ML estimates

We ran ML-RPBE on the (001) surface of HfTiO4 (C2/c) and found that its RPBE adsorption energy of OH is 1.79 eV.
When amorphous Ni61Zr39 oxynitride with 12% N is calculated with ML-r2SCAN with HSE06's shift (remark: a learned potential made the glass; this method failed a lab check), the estimated optical gap E_opt from Tauc extrapolation is 3.70 eV.
We ran ML-r2SCAN with HSE06 band edges on Nb incorporated on the Hf sublattice in ordered Hf0.875Zr0.125O2 (P-1) (optimal growth conditions for forming the defect) (remark: further charges may be stable) and found that its defect formation energy at mid-gap is 0.24 eV.
When TmAgW2O8 (C2/m) is calculated with ML-HSE06 (remark: 4f levels left out), the estimated band gap is 4.35 eV.